Estimates, from a fitted model

Columns: ML-estimated α_L [10⁻⁶/K]; ML-estimated volume per atom [Å³]; ML-estimated melting point [K]; ML-estimated bulk modulus B [GPa]
Cr₂(TiN₂)₃ is 9.0, 9.59, 2081, 227
Nb₀.₃Zr₀.₇ is 8.0, 21.6, 1781, 102
KCr(SiO3)2 is 9.5, 11.90, 1801, 105
B₀.₇₅Al₀.₂₅P is 3.5, 13.69, 2031, 142
Br₀.₀₆₇Rh₀.₆₀₃Se₂ is 11.8, 20.6, 1124, 68
CeAgO₂ is 5.6, 17.82, 2035, 102
KZnCl3 is 29.8, 26.3, 582, 17.3
KTi₂YO₆ is 10.4, 11.85, 1942, 162
Ca₀.₄₉Ba₀.₄₉Fe₄Sb₁₂.₀₈ is 13.9, 22.8, 1142, 88
Zr2SiBi is 9.5, 21.5, 1884, 109
Sc₀.₄Er₀.₆FeGe (space group P6̄2m, No. 189) is 12.3, 16.82, 1648, 113
Yb₂AlAu₂ (space group P4/mbm, No. 127) is 16.7, 22.1, 1302, 78
Pr₂Ti₂O₇ is 10.6, 12.41, 1980, 169
BGd3O6 is 8.5, 13.13, 2237, 147
Lu₁.₈₆Yb₀.₁₄O₃ is 7.5, 14.05, 2688, 159
La2Zr2S7 is 12.9, 22.4, 1764, 76